Keep in mind that the ML-estimated band gap of KO6P2Sb is 3.0 electronvolts. Keep in mind that the ML-estimated band gap of Ba5Al4O4S7 is 3.8 electronvolts. Keep in mind that the ML-estimated band gap of Ba5Mg4Dy8O21 is 4.9 electronvolts. Keep in mind that the ML-estimated band gap of S0.74Se0.26 [Fddd, orthorhombic] is 1.7 electronvolts. Keep in mind that the ML-estimated band gap of Na3B6O10Br [R3m, rhombohedral] is 6.2 electronvolts. Keep in mind that the ML-estimated band gap of PtH4Cl2F2 is 4.4 electronvolts. Keep in mind that the ML-estimated band gap of NdFe2BiO6 is 2.3 electronvolts. Keep in mind that the ML-estimated band gap of Ce4CoSb2S10 is 1.2 electronvolts.